Rough figures, taken from calculations and perturbed at random

α-Al2O3, fluorine at an oxygen site beside a carbon atom occupying an aluminum site / approximate HSE06 (remark: C_Al–F_O can rearrange into a lower defect) / stabilization energy of the pair in C_Al(-1) + F_O(+1) → C_Al–F_O(0): 0.97 eV
monoclinic ZrO2, Mg on the Zr sublattice directly beside Mg occupying one Zr site / approximate HSE06 (remark: the host may rearrange around Mg_Zr–Mg_Zr(0)) / neutral binding energy: 1.1 eV
bulk hexagonal BN, vacancy on the N sublattice next to a single O atom replacing N / approximate HSE06 (remark: O_N–v_N can rearrange into a lower defect) / fixed-charge binding energy (q = +2): -1 eV
o-HfO2 (space group Pca21), Si on Hf's site next to Ti on Hf's site / approximate HSE06 / binding energy (positive if they attract) (Si_Hf(-2) + Ti_Hf(-1) → Si_Hf–Ti_Hf(-3)): -0.26 eV
wurtzite GaN, missing nitrogen atom beside calcium substituting for gallium / approximate HSE06 / binding energy for Ca_Ga(0) + v_N(+2) → Ca_Ga–v_N(+2): 2.16 eV
wurtzite AlN (space group P63mc), Al vacancy beside Be substituting for Al / approximate HSE06 (remark: Be_Al–v_Al(+1) can rearrange into a lower defect; the host may rearrange around Be_Al–v_Al(+1); Be_Al–v_Al can rearrange into a lower defect; v_Al can rearrange into a lower defect) / pair binding energy at total charge +1: 0.56 eV
silicon, 1NN complex of the Sb-on-Si substitution with the Te-on-Si substitution / approximate HSE06 / energy gain upon Sb_Si(+1) + Te_Si(+1) → Sb_Si–Te_Si(+2): -0.16 eV
α-quartz SiO2 (space group P3221), Hf on Si's site next to interstitial K / approximate HSE06 (remark: the host may rearrange around Hf_Si–K_i(-1); the host may rearrange around K_i(-1)) / binding energy (positive if they attract) (Hf_Si(0) + K_i(-1) → Hf_Si–K_i(-1)): 0.88 eV
monoclinic Ga2O3, nearest-neighbor pair of Mg in place of one Ga atom and C substituting for O / approximate HSE06 (remark: C_O–Mg_Ga(+5) has rearranged away from the named sites; C_O–Mg_Ga(+5) may not be converged; the host may rearrange around C_O–Mg_Ga(+5); C_O(+5) may not be converged) / pair binding energy (C_O(+5) + Mg_Ga(0) → C_O–Mg_Ga(+5)): 4.33 eV
2H-MoS2 (space group P63/mmc), Cl substituting for S with the V_Mo defect as its nearest neighbour / approximate HSE06 / binding energy (attraction positive) for Cl_S(+1) + v_Mo(-2) → Cl_S–v_Mo(-1): 2.45 eV